Surrogate-model predictions

* argutite (GeO₂), Cu-Sb pair (CuGe–SbGe): estimated HSE binding energy of the complex (positive = bound) for E_F at the VBM 0.04 eV